compound & symmetry & theory & result \\
\hline
Al3B4LaO12 & R32, #155 & ML-r2SCAN & electronic permittivity 3.16 \\
aluminum indium gallium nitride Al7In4GaN12 & Imm2, #44 & ML-r2SCAN & electronic permittivity by r2SCAN 5.13 \\